The accepted ML-estimated stiffness coefficient C11 of Al$_{2}$As$_{3}$In is 139 GPa.